Machine-learning estimates for real and hypothetical materials (not calculations)

We ran ML-HSE06 + spin-orbit coupling on the In0.3125Al0.4375Ga0.25N/GaN interface, coherently strained to (0001)-oriented ZnO and found that its predicted second layer's gap is 3.07 eV.

We ran ML-HSE06 + spin-orbit coupling on the Al0.125Ga0.875As0.5P0.5/AlAs interface, coherently strained to (110)-oriented Ge and found that its predicted second layer's gap is 1.97 eV.

We ran ML-HSE06 + spin-orbit coupling on InAs0.375P0.625/In0.6875Ga0.3125As0.3125P0.6875 on GaSb(001) and found that its predicted second layer's gap is 0.553 eV.

When In0.25Ga0.75N/Al0.625Ga0.375N on In0.0625Ga0.9375N(0001) is calculated with ML-HSE06 + spin-orbit coupling, the predicted second layer's gap is 4.13 eV.

We ran ML-HSE06 + spin-orbit coupling on the Si0.375Ge0.625/Si0.875Ge0.125 interface, coherently strained to (110)-oriented Si0.95Ge0.05 and found that its predicted second layer's gap is 1.03 eV.

When the Zn0.75Cd0.25Se0.4375Te0.5625/Al0.25Ga0.75As0.375P0.625 interface, coherently strained to (001)-oriented InP is calculated with ML-HSE06 + spin-orbit coupling, the predicted second layer's gap is 1.12 eV.

We ran ML-HSE06 + spin-orbit coupling on the Al0.9375Ga0.0625As/Si0.34375Ge0.65625 interface, coherently strained to (001)-oriented In0.5625Ga0.4375As and found that its predicted second layer's gap is 0.382 eV.

We ran ML-HSE06 + spin-orbit coupling on the In0.3125Ga0.6875P/InAs0.75P0.25 interface, coherently strained to (110)-oriented Al0.875Ga0.125Sb and found that its predicted second layer's gap is 0.338 eV.

We ran ML-HSE06 + spin-orbit coupling on the Al0.8125Ga0.1875As/In0.3125Al0.6875As interface, coherently strained to (001)-oriented GaAs and found that its predicted second layer's gap is 1.73 eV.

We ran ML-HSE06 + spin-orbit coupling on the GaAs0.3125Sb0.6875/In0.5Ga0.5As0.9375P0.0625 interface, coherently strained to (110)-oriented Ge and found that its predicted second layer's gap is 0.82 eV.

We ran ML-HSE06 + spin-orbit coupling on Al0.4375Ga0.5625As0.625P0.375/Cd0.3125Mg0.6875S0.4375Se0.5625 on GaAs(001) and found that its predicted second layer's gap is 2.86 eV.

We ran ML-HSE06 + spin-orbit coupling on In0.4375Ga0.5625P/In0.5Al0.5P on GaAs(110) and found that its predicted second layer's gap is 2.18 eV.

We ran ML-HSE06 + spin-orbit coupling on the MgS/Al0.875Ga0.125As0.8125P0.1875 interface, coherently strained to (001)-oriented GaAs and found that its predicted second layer's gap is 2.03 eV.

We ran ML-HSE06 + spin-orbit coupling on the In0.0625Ga0.9375P/In0.3125Al0.6875As0.375P0.625 interface, coherently strained to (110)-oriented GaAs and found that its predicted second layer's gap is 2.02 eV.

When Al0.875Ga0.125As/In0.1875Ga0.8125As0.8125P0.1875 on GaAs(001) is calculated with ML-HSE06 + spin-orbit coupling, the predicted second layer's gap is 1.24 eV.

When the GaAs/In0.25Ga0.75As0.75Sb0.25 interface, coherently strained to (001)-oriented InP is calculated with ML-HSE06 + spin-orbit coupling, the predicted second layer's gap is 0.524 eV.